Estimates only: a machine-learned model predicted what each named method would give, and no value below is a calculation or measurement. Some random noise has been added.

The short answer is that the estimated r²SCAN+rVV10 relaxed separation work for the Pt(001)/α-cristobalite-structured SiO2(111) boundary decorated with Al at a dose of 6.7e14 cm^-2 (remark: this method failed a lab check: a work of adhesion's change between two substrates) is 1.31 J/m2.
If estimated r2SCAN is used for Ga(010) on Y2O3(110) with 8.8 atoms of C per square nanometre trapped beneath the film (remark: not checked against measurements), the resulting relaxed film-substrate work of separation is 0.78 J/m2.
For TiSi(001) coated with Sn(100), with S at 12.7 atoms per nm² at the boundary (remark: not checked against measurements), estimated r2SCAN gives the work of adhesion (energy per area to part the interface into relaxed surfaces, leaving the impurity where the energy is lower) as 0.1 J/m2.
We consider In(101) in contact with LiF(001) across an interface containing 0.50 ML of S (remark: this method failed a lab check: a work of adhesion's change between two substrates), for which the estimated r²SCAN+rVV10 work of separation (relaxed, with the impurity staying on whichever surface gives the lower energy) is 0.34 J/m2.
Our estimated r2SCAN estimate of the relaxed interfacial work of separation for Cd(0001) deposited over S at 0.29 monolayer coverage on MoSi2(110) (remark: not checked against measurements) is about 0.4 J/m2.
Q: What is the estimated r2SCAN film-substrate work of separation (including relaxation, with the impurity remaining on the surface where it is more stable) for the In(101)/Ta-terminated Ta2N(0001) boundary decorated with 7.5 atoms of Mn per square nanometre (remark: not checked against measurements)? A: 2.9 J/m2.
The value we adopt for the estimated r2SCAN film-substrate work of separation (including relaxation, with the impurity remaining on the surface where it is more stable) of Cr(110) on Zr-terminated SrZrO3(101) with 3.0e14 atoms/cm² of B between them (remark: not checked against measurements) is 1.7 J/m2.
